Machine-learning estimates, not calculations

## HoMg (100)/hexagonal Si₃N₄ (101̄0)
surrogate r²SCAN+rVV10 results
remark: this method failed a lab check: work of separation
ideal work of separation: 3.45 J/m2

## RuO₂ (101)/FePt (101)
surrogate r²SCAN+rVV10 results
ideal work of separation: 2.65 J/m2

## Cr₂AlC (101̄0)/HfH₂ (101)
surrogate r²SCAN+rVV10 results
ideal work of separation: 1.78 J/m2

## P63/mmc Co(10-11) on Pnma Pt2Ge3(100)
surrogate r²SCAN+rVV10 results
ideal work of separation: 3.26 J/m2

## CoPt (101)/Ba₂ZnN₂ (101)
surrogate r²SCAN+rVV10 results
remark: this method failed a lab check: work of separation
ideal work of separation: 0.85 J/m2

## CuCl (100)/NaMgF₃ (010)
surrogate r²SCAN+rVV10 results
ideal work of separation: 0.48 J/m2

## V₃S (110)/TaRu (110)
surrogate r²SCAN+rVV10 results
ideal work of separation: 3.78 J/m2

## P63/mmc CrSb(0001) on I-42m Zr3GeO8(001)
surrogate r²SCAN+rVV10 results
remark: this method failed a lab check: work of separation
ideal work of separation: 1.29 J/m2

## TaNi₃ (001)/PtTe₂ (0001)
surrogate r²SCAN+rVV10 results
ideal work of separation: 1.93 J/m2

## P4/nmm SnO(001) on R-3 BiI3(0001)
surrogate r²SCAN+rVV10 results
ideal work of separation: 0.23 J/m2

## SnO₂ (110)/AgInTe₂ (001)
surrogate r²SCAN+rVV10 results
ideal work of separation: 1.14 J/m2

## P-62m Pd2Ge(11-21) on Pnma Mg2SiO4(100)
surrogate r²SCAN+rVV10 results
remark: this method failed a lab check: work of separation
ideal work of separation: 1.04 J/m2

## Hf₅Ge₃ (101̄0)/Bi₂SiO₅ (100)
surrogate r²SCAN+rVV10 results
remark: this method failed a lab check: work of separation
ideal work of separation: 4.1 J/m2

## B-terminated aluminium diboride-type HfB₂ (0001)–Ni (111) interface
surrogate r²SCAN+rVV10 results
remark: this method has passed no lab check, and failed one on pairs that react
ideal work of separation: 5.24 J/m2

## Pd₂Si (0001)/GaGeTe (0001)
surrogate r²SCAN+rVV10 results
remark: this method failed a lab check: work of separation
ideal work of separation: 0.75 J/m2

## MoP₂ (111)/RbTmS₂ (101̄4)
surrogate r²SCAN+rVV10 results
remark: this method failed a lab check: work of separation
ideal work of separation: 0.91 J/m2

## Pt₂Si (101)/Nb₃Se₄ (112̄0)
surrogate r²SCAN+rVV10 results
ideal work of separation: 1.24 J/m2

## Au (100)/BaPd (010)
surrogate r²SCAN+rVV10 results
ideal work of separation: 1.71 J/m2

## Nb₄O₅ (201)/Ag₂MoO₄ (111)
surrogate r²SCAN+rVV10 results
remark: this method failed a lab check: work of separation
ideal work of separation: 1.68 J/m2

## lithium niobate-type LiTaO₃ (101̄0)–CuPd (110) interface
surrogate r²SCAN+rVV10 results
remark: this method failed a lab check: a work of adhesion's change between two substrates
ideal work of separation: 1.03 J/m2

## I-4 Zr3Te(110) on I-4 ZnGa2Te4(100)
surrogate r²SCAN+rVV10 results
remark: this method failed a lab check: work of separation
ideal work of separation: 2.51 J/m2

## fcc Co (110)/Ti₂GaC (101̄0)
surrogate r²SCAN+rVV10 results
ideal work of separation: 2.47 J/m2

## NiAl(110) on Si3N4(0001) (α-silicon nitride structure)
surrogate r²SCAN+rVV10 results
remark: this method failed its lab check
ideal work of separation: 1.82 J/m2

## CsPbCl₃ (100)/Pr₂O₂Se (011̄1)
surrogate r²SCAN+rVV10 results
ideal work of separation: 0.54 J/m2

## C2/m TiO(001) on R-3c CaCO3(10-11)
surrogate r²SCAN+rVV10 results
remark: this method failed a lab check: work of separation
ideal work of separation: 1.22 J/m2

## fcc Co (110)/Li₂CN₂ (101)
surrogate r²SCAN+rVV10 results
remark: this method failed a lab check: work of separation
ideal work of separation: 0.84 J/m2

## N-terminated ε-Fe2N-type Ta₂N (0001)–W (110) interface
surrogate r²SCAN+rVV10 results
remark: this method has passed no lab check, and failed one on pairs that react
ideal work of separation: 4.23 J/m2

## TiW (100) [bcc (100)]/YInO₃ (101̄0)
surrogate r²SCAN+rVV10 results
remark: this method failed a lab check: work of separation
ideal work of separation: 2.87 J/m2

## fluorite-type CdF₂ (111)–Sn (100) interface
surrogate r²SCAN+rVV10 results
remark: this method failed a lab check: a work of adhesion's change between two substrates
ideal work of separation: 0.52 J/m2

## V₃Si (100)/ZnSb₂O₆ (100)
surrogate r²SCAN+rVV10 results
remark: this method failed a lab check: work of separation
ideal work of separation: 4.38 J/m2

## TaN (101̄0) [P6̄m2]/MnBi (101̄0)
surrogate r²SCAN+rVV10 results
ideal work of separation: 1 J/m2

## LiPd (101̄0)/Mo₅Si₃ (110)
surrogate r²SCAN+rVV10 results
ideal work of separation: 3.58 J/m2